Estimated by a model fitted to DFT

With ML-predicted r2SCAN+rVV10, we obtain for the perovskite CaSnO3(010)/cubic Si(100) interface a separation work of 2.03 J/m².
Calculations on the hexagonal Be(0001)/SiC(111)B [F-43m] interface with ML-predicted r2SCAN+rVV10 (remark: this method failed a lab check: work of separation) yield a separation work of 3.09 J/m².
Calculations on Fm-3m ZrN(100) on I41/amd Sn(101) with ML-predicted r2SCAN+rVV10 yield a separation work of 1.37 J/m².
Calculations on the hexagonal Mg(0001)/orthorhombic W2C(010) interface with ML-predicted r2SCAN+rVV10 yield a separation work of 3.07 J/m².